Estimated by a model fitted to DFT

According to estimated r2SCAN, W atom at an interstitial site with charge +1 in GaAs (zinc-blende) has a kinetic barrier to long-range diffusion of 1.25 eV.

According to ML-predicted HSE06, the Ni_Ge-C_i pair in quartz-type GeO2 (remark: shallow levels aren't counted) has a transition level above valence band (+1/0) of 2.33 eV.

According to ML-HSE06, the W_Hf-V_Hf complex in polar orthorhombic HfO2 (space group Pca21) (remark: shallow levels aren't counted) has a transition level below conduction band (-2/-3) of 2.16 eV.

According to surrogate HSE06, Hf occupying one Al site next to W occupying one Al site in alpha-Al2O3 (space group R-3c) has a binding energy (positive if they attract) (Hf_Al(+1) + W_Al(-1) → Hf_Al–W_Al(0)) of 1.59 eV.

At the ML-HSE06 level, the Na_i defect with a single Cd atom replacing Ca as its nearest neighbour in alpha-CaF2 shows a complex binding energy for total charge +2 of -0.08 eV.

At the ML-predicted HSE06 level, Al on In's site next to interstitial F in zinc-blende InP shows a binding energy of the -1 complex of 0.19 eV.

According to surrogate HSE06, Mg in place of one Mo atom next to a vacancy on the S site in 2H-MoS2 (remark: shallow levels aren't counted) has a transition level above valence band (-2/-3) of 1.25 eV.

At the surrogate HSE06 level, a Nb_Zr substitution next to a cobalt atom at an interstitial site in monoclinic ZrO2 (remark: shallow levels aren't counted) shows a position of the +1/0 level above the VBM of 3.84 eV.

According to ML-predicted HSE06, the nearest-neighbour pair of substitutional B on the Si site and the Li_Si substitutional defect in α-quartz SiO2 (remark: shallow levels aren't counted) has a transition level for -3/-4 relative to the VBM of 5.55 eV.

According to estimated HSE06, the +3 state of In in interstitial configuration in Y3Al5O12 (space group Ia-3d) (garnet) has a migration barrier of 1.05 eV.

According to estimated HSE06, the nearest-neighbour pair of Te occupying one Ge site and the C-on-Ge substitution in Ge-I (remark: shallow levels aren't counted) has a +1/0 level relative to the VBM of 0.5 eV.

According to ML-estimated DFT-HSE06, a pair made of a vanadium dopant on a silicon site and a vanadium dopant on a silicon site in 4H-carborundum (space group P6₃mc) has a binding energy (positive if they attract) (vanadium_Si(-1) + vanadium_Si(0) → vanadium_Si–vanadium_Si(-1)) of 0.41 eV.